formula  space group  functional  mean linear thermal expansion at 300 K [ppm/K]
cubic LaO12Rh7  Im-3  ML-r²SCAN  6.0